Output of a DFT surrogate for known or invented materials.

We ran ML-r²SCAN on FeHfSnO6 (P42nm) and found that its formation enthalpy is -2.26 eV atom⁻¹. We ran ML-HSE06 + spin-orbit coupling on In0.25Ga0.75N/In0.1875Al0.3125Ga0.5N on AlN(0001) (remark: this method failed a lab check) and found that its valence band lineup (first layer measured from the second layer) is 0.32 eV. We ran an ML model of a dielectric-dependent hybrid + spin-orbit coupling on the Ba<sub>x</sub>Sr<sub>1−x</sub>TiO<sub>3</sub> (x = 0.5)/Ba<sub>x</sub>Pb<sub>1−x</sub>TiO<sub>3</sub> (x = 0.5) heterojunction on SrTiO<sub>3</sub>(001) (remark: this method failed a lab check) and found that its valence band lineup (first layer measured from the second layer) is -0.77 eV. We ran ML-r²SCAN on NiTaF<sub>7</sub> (#11) and found that its ε(0) is 5.96. We ran ML-r²SCAN on Li2Ag6Bi3Sb (C2/m) and found that its bulk elastic modulus is 58 GPa. We ran ML-r2SCAN+rVV10 on Nb3SI7 (C2/m) and found that its shear modulus is 15.6 GPa. We ran ML-r²SCAN on Be<sub>2</sub>SeS (#36) and found that its mean linear CTE at 300 K is 7.4 ppm/°C. When Sr<sub>3</sub>P<sub>2</sub>O<sub>8</sub>(0001)/MgTe<sub>2</sub>O<sub>5</sub>(010) is calculated with ML-r2SCAN+rVV10 (remark: this method failed a lab check), the separation work is 0.57 J/m^2. When BeO(11-20)/cubic SrZrO<sub>3</sub>(100) is calculated with ML-r2SCAN+rVV10 (remark: this method failed a lab check), the separation work is 1.60 J/m^2. We ran ML-r2SCAN+rVV10 on Ti2In2Si (P-3m1) and found that its estimated energy gap is 0.00 eV. We ran an ML model of a dielectric-dependent hybrid + spin-orbit coupling on YAl0.5In0.5O3/LaAl0.75In0.25O3 on YInO3(001) (remark: this method failed a lab check) and found that its valence band lineup (first layer measured from the second layer) is -0.17 eV. We ran ML-r2SCAN+rVV10 on RhTe(10-10)/Au(100), coincidence cell 2 (remark: this method failed a lab check) and found that its separation work is 1.47 J/m^2. We ran an ML model of a dielectric-dependent hybrid + spin-orbit coupling on AgSbO3/La0.5Y0.5ScO3 on SrHfO3(001) (remark: this method failed a lab check) and found that its conduction band lineup (second layer measured from the first layer) is 3.95 eV. We ran ML-HSE on ZrMo<sub>7</sub>Se<sub>2</sub>S<sub>14</sub> (#8) and found that its estimated energy gap is 1.03 eV. We ran ML-r2SCAN+rVV10 on Co(SeH)Se (#12) and found that its formation enthalpy is -0.21 eV atom⁻¹. We ran ML-r²SCAN on Ba dissolved in Cu at 450 K and found that its free energy of solute segregation to grain boundaries is -2.33 eV.